Estimates for ideal, clean interfaces

[ML-predicted r²SCAN+rVV10] orthorhombic ZnO2H2(001) with a hexagonal Ti3AlC2(0001) overlayer (remark: this method failed a lab check: work of separation): ideal work of separation (W_sep) = 2.97 J/m^2
[ML-predicted r²SCAN+rVV10] hexagonal Ti2AlN(0001) with a trigonal Ta2N(10-10) overlayer: ideal work of separation (W_sep) = 4.5 J/m^2
[ML-predicted r²SCAN+rVV10] cubic ZrIr3(111) with a hexagonal MoN(11-20) overlayer: ideal work of separation (W_sep) = 4.48 J/m^2
[ML-predicted r²SCAN+rVV10] tetragonal Cs2HgO2(110) with a cubic ScS(100) overlayer (remark: this method failed a lab check: work of separation): ideal work of separation (W_sep) = 1.27 J/m^2
[ML-predicted r²SCAN+rVV10] cubic AlP(100) with a cubic NdPt2(100) overlayer (remark: this method failed a lab check: work of separation): ideal work of separation (W_sep) = 3.04 J/m^2
[ML-predicted r²SCAN+rVV10] Pm-3m Ti3InN(110) on Fm-3m ScB12(110): ideal work of separation (W_sep) = 5.66 J/m^2
[ML-predicted r²SCAN+rVV10] cubic InSb(111)A with a hexagonal Nb2GaC(0001) overlayer (remark: this method failed a lab check: work of separation): ideal work of separation (W_sep) = 3.08 J/m^2
[ML-predicted r²SCAN+rVV10] hexagonal LiPd(0001) with an orthorhombic Zr2Se(010) overlayer: ideal work of separation (W_sep) = 3.02 J/m^2